formula	functional	remark	static dielectric constant ε0
amorphous Al44W35Ge18Ti3 oxide	ML-DFT-r2SCAN	a learned potential made the glass	7.9